Approximate values from a learned model for possibly hypothetical materials:

Crystal  Space group  Method  Remark  Estimated change in band gap per unit volumetric strain [eV]
potassium zinc vanadium oxide (K<sub>2</sub>ZnV<sub>2</sub>O<sub>7</sub>)  #136  ML-r²SCAN+rVV10  -  0.2
Ba3AlF9  Pnma  ML-r²SCAN  -  -4.7
yttrium indium gallium nitride (YIn<sub>7</sub>Ga<sub>2</sub>N<sub>10</sub>)  #2  ML-r²SCAN  -  -3.7
BaGdAg9Te7  I4/m  ML-r²SCAN+rVV10  -  1.1
PdFe(OCN)4  I-4  ML-r²SCAN  -  0.4
BInZrO<sub>6</sub>  #35  ML-r²SCAN  -  -2.9
Sr7RhRu8F48  P1  ML-r²SCAN  -  0.2
KNaReH9  Pnma  ML-r²SCAN  -  0.4
Be5Te3S2  I-4m2  ML-r²SCAN  -  2.6
ZrLuO<sub>2</sub>N  #62  ML-r²SCAN  -  1.0
InCdSbTe  #29  ML-r²SCAN+rVV10  -  -4.3
RaCa2MoO6  R-3  ML-r²SCAN  -  -0.8
In<sub>4</sub>HfK<sub>3</sub>C<sub>3</sub>F<sub>23</sub>  #9  ML-r²SCAN  -  -0.5
strontium palladium fluoride (SrPdF<sub>6</sub>)  #67  ML-r²SCAN  -  0.0
cesium magnesium antimonide (CsMgSb)  #129  ML-r²SCAN+rVV10  -  0.2
HMo2O5(AsO4)  Pmmn  ML-r²SCAN  -  0.1
P<sub>4</sub>H<sub>6</sub>Cl<sub>4</sub>Cu<sub>4</sub>N<sub>4</sub>  #14  ML-r²SCAN+rVV10  -  -0.2
K<sub>2</sub>LaO<sub>3</sub>Cl  #150  ML-r²SCAN  -  -1.7
calcium lanthanum tantalum nitride (Ca<sub>2</sub>LaTaN<sub>4</sub>)  #10  ML-r²SCAN  -  2.0
SrCrO4  C2/c  ML-r²SCAN  -  0.6
Ti<sub>2</sub>TaSrAsO<sub>9</sub>  #5  ML-r²SCAN+U  -  0.4
Rb<sub>2</sub>TeS<sub>3</sub>  #14  ML-r²SCAN+rVV10  -  1.2
Dy<sub>4</sub>GeO<sub>4</sub>  #2  ML-r²SCAN  4f levels left out  0.9
orthorhombic NH<sub>4</sub>H<sub>2</sub>PO<sub>4</sub>  -  ML-r²SCAN  -  -4.3